The numbers that follow are not calculations or measurements: all are machine-learned estimates of what the specified method would give. Some random noise has been added.

Turning to W(110) bonded to β-YF3-type YF3(001) with 6.9e14 H atoms per square centimetre in between (remark: not checked against measurements), the ML-r2SCAN relaxed work of separation amounts to 0.41 J/m2.
We consider a single Pd interstitial at the interface that Si(001) forms with RhSn2 (remark: an idealized interface), for which the ML-r2SCAN segregation energy (negative when the best interface site is more stable than a site inside the semiconductor) is about -1.6 eV.
Estimated energy of segregation (dopant at the optimal interface site minus dopant in the semiconductor) for the Bi-on-Ge substitution at the interface that Ge(111) forms with Cr (bcc) (remark: an idealized interface) (ML-r2SCAN): -0.8 eV.
System: the Cu(111)/rock salt-type CaO(001) junction incorporating 12.5 atoms/nm² of F (remark: not checked against measurements); functional: ML-r2SCAN; relaxed work of separation (cost per unit area of detaching the film, with the impurity on the more favourable face): 1.1 J/m².
Turning to an overlayer of Au(001) on NaCl(001) (rock salt structure) with Cl at a dose of 7.7e14 cm^-2 at the buried interface (remark: this method failed a lab check: a work of adhesion's change between two substrates), the ML-r2SCAN+rVV10 work of separation (relaxed, with the impurity staying on whichever surface gives the lower energy) amounts to 0.5 J/m2.
For the impurity-modified work of separation of the Mo(110)/SrO-ended SrTiO3(001) (cubic perovskite structure) interface with 13.2 atoms of F per square nanometre (remark: this method failed a lab check: a work of adhesion's change between two substrates), ML-r2SCAN+rVV10 yields 1.0 J/m².
Density functional theory with ML-r2SCAN puts the segregation energy (negative when the best interface site is more stable than a site inside the semiconductor) for the Se-on-Si substitution at the junction of Bi (arsenic type) and Si(001) (remark: an idealized interface) at about -1.5 eV.
For P on the Ge sublattice at the junction of ScAs (rock salt) and Ge(111) (remark: an idealized interface), we find the ML-r2SCAN solute segregation energy (energy with the dopant at its preferred interface site less that with it in the semiconductor) to be -1.02 eV.
According to ML-r2SCAN+rVV10, the relaxed interfacial work of separation for TiN(001) on ζ-Fe2N-type Mo2C(111) with S impurities at 7.5e14 cm⁻² trapped beneath the film (remark: this method has passed no lab check, and failed one on pairs that react) equals 1.21 J/m².
